Learned estimates of DFT results for known or invented materials.

We ran ML-r2SCAN on NiGaF₆ [P1̄, #2] (remark: without LO-TO splitting) and found that its maximum zone-center phonon frequency (no LO-TO splitting) is 636 cm-1.
We ran ML-r2SCAN on Ba₈CdCuAg [C2, #5] and found that its formation energy per atom is -0.08 eV/atom.
We ran ML-r2SCAN+rVV10 on the ordered InSb₀.₅P₀.₅(001) surface [I4̄2d, #122] (from the bulk band edges) and found that its ionisation energy is 4.73 eV.
We ran ML-RPBE on the Mn₂Ni₃Pt₃(011) surface [Pmmm, #47] and found that its RPBE adsorption energy of O is 0.16 eV.
We ran ML-r2SCAN on amorphous Si75Al25 oxynitride with 45% N (remark: a learned potential made the glass) and found that its DC dielectric constant is 7.00.
We ran ML-HSE06 with spin–orbit coupling on In0.1875Ga0.8125N/AlN on ZnO(0001) (remark: this method failed a lab check) and found that its barrier height for holes going from In₀.₁₈₇₅Ga₀.₈₁₂₅N to AlN is 0.59 eV.
When Ag(001) on a scheelite-type SrMoO₄(001) substrate is calculated with ML-r2SCAN+rVV10 (remark: this method failed a lab check), the W_sep is 0.52 J m-2.
We ran an ML model of a dielectric-dependent hybrid with spin–orbit coupling on the BiGaO₃/PbHf₀.₅Ti₀.₅O₃ heterojunction, (001) orientation, at the in-plane lattice constant of K₀.₅Na₀.₅Nb₀.₅Sb₀.₅O₃ (remark: this method failed a lab check) and found that its barrier height for electrons going from BiGaO₃ to PbHf₀.₅Ti₀.₅O₃ is 0.13 eV.
When RaMg₂S₃ [Immm, #71] (at T = 300 K) is calculated with ML-r2SCAN, the kL (no isotope scattering) is 3.14 W/m-K.
We ran ML-r2SCAN+rVV10 on VGa₁₀Sb₇Se₁₀ [P3, #143] and found that its shear modulus of elasticity is 20.3 GPa.
When Ca₂₃Zr₄VO₃₂ [Cmmm, #65] is calculated with ML-r2SCAN+U, the hole effective mass mp* is 43 m₀.
When the Sr₀.₅Pb₀.₅Ti₀.₇₅Ge₀.₂₅O₃/LaAlO₃ heterojunction, (001) orientation, at the in-plane lattice constant of NdScO₃ is calculated with an ML model of a dielectric-dependent hybrid with spin–orbit coupling (remark: this method failed a lab check), the barrier height for holes going from Sr₀.₅Pb₀.₅Ti₀.₇₅Ge₀.₂₅O₃ to LaAlO₃ is 0.80 eV.
We ran ML-r2SCAN on the Cr₅B₂(201) surface [P4/mbm, #127] and found that its surface energy is 3.18 J m-2.
We ran ML-r2SCAN on NbGa₃/Ga₂AsP(001) and found that its specific interfacial energy is 1.07 J m-2.
When Na2Li12Al2TcO12 [R-3m] is calculated with ML-r2SCAN, the average linear thermal expansion coefficient at 300 K is 16.3 10⁻⁶/K.
When non-crystalline TaSiYON (16.8 at.% Ta, 12.3 at.% Si, 6 at.% Y, 43.5 at.% O and 21.4 at.% N) is calculated with an ML model of a learned potential, the density is 5.89 g/cm3.
We ran ML-r2SCAN on the Al(W) alloy at 550 K and found that its grain boundary segregation free energy is -0.36 eV.
We ran ML-r2SCAN+rVV10 on Na₃CuSe₂ [R3̄c, #167] and found that its hole effective mass mp* is 2.31 m₀.
When Sr2Ir2O5 [Pbam] is calculated with ML-r2SCAN (remark: without LO-TO splitting), the maximum zone-center phonon frequency (no LO-TO splitting) is 674 cm-1.
We ran ML-r2SCAN+U on Co₂FeTiO₆ [R3, #146] and found that its CBM effective mass is 9.2 m₀.
When a chromium atom occupying a germanium lattice site in Ag₂CdGeS₄ [Pna2₁, #33] is calculated with an ML model of the study of a defect (r2SCAN, against HSE06's band edges) (remark: further charges may be stable), the mid-gap defect formation energy in the most favourable chemical-potential limit is 1.03 eV.
We ran ML-r2SCAN+U+rVV10 on Te₃Mn₂O₉ [P4bm, #100] (remark: without LO-TO splitting) and found that its maximum zone-center phonon frequency (no LO-TO splitting) is 799 cm-1.
When the NiAl(110)–monolayer GaSe interface is calculated with ML-r2SCAN+rVV10 with HSE06 band edges (remark: this method failed a lab check), the Ec − EF at the interface is 1.03 eV.
We ran ML-r2SCAN+U and HSE06 on HgV2(P2O7)2 [P-1] and found that its total (electronic + ionic) dielectric constant is 8.5.
We ran ML-r2SCAN on SnMo/ZrO₂ (remark: a learned potential made the glass) and found that its unrelaxed work of separation is 0.49 J m-2.
When Mn3Al3FeRh9 [C2/m] is calculated with ML-HSE06, the estimated band gap Eg is 0.00 eV.
We ran ML-r2SCAN+rVV10 on amorphous Ni34Si29Bi27Zr10 oxynitride with 50% N (remark: a learned potential made the glass) and found that its density is 5.89 g/cm3.
When Sr₂FeN₂ [I4/mmm, #139] (at T = 300 K) is calculated with ML-r2SCAN, the kL (no isotope scattering) is 8.4 W/m-K.
When Rb₂PdS₂ [Immm, #71] is calculated with ML-r2SCAN and r2SCAN+rVV10, the clamped-ion dielectric permittivity ε(∞) is 5.15.
When LiCu₂WO₆ [I4̄, #82] is calculated with ML-r2SCAN+U, the shear modulus of elasticity is 48.6 GPa.
We ran ML-r2SCAN on the Al(P) alloy at 750 K and found that its grain boundary segregation free energy is -0.57 eV.
We ran ML-r2SCAN with HSE06 band edges on TaB₂/F-terminated diamond(001) (remark: this method failed a lab check) and found that its Ec − EF at the interface is 1.18 eV.